Surrogate-model predictions

* monoclinic HfO2 (P21/c), Hf_O-Co_i pair: ML-HSE06 (remark: shallow levels aren't counted) ε(-2/-3) above the valence band maximum 5.53 eV